Approximate values from a learned model (not first-principles results).

With ML-r2SCAN+rVV10, we obtain for a WSbO₅(100) slab (space group #14) an ionization potential (IP) of 6.95 eV. With ML-r2SCAN+rVV10, we obtain for the (110) surface of CsYTe3 (space group P21/c) an ionization potential (IP) of 3.98 eV.